ML-r2SCAN+rVV10 with HSE06 band edges predicts that rhombohedral SmSI (0001) on an orthorhombic BaSiN2 (010) substrate (remark: 4f levels left out) has a valence offset (film less substrate) of -2.3 eV.

ML-r2SCAN+rVV10 with HSE06 band edges predicts that tetragonal Cu2HgGeS4 (001) on an orthorhombic ZrO2 (100) substrate has a valence offset (film less substrate) of 3.1 eV.